## tetragonal intermetallic LaAl6 [#125]
ML-DFT (r2SCAN) results
Im ε_inter at ħω = 1.5 eV: 43

## AgNi2In3 [Cmcm]
ML-DFT (r2SCAN) results
Im ε_inter at ħω = 1.5 eV: 18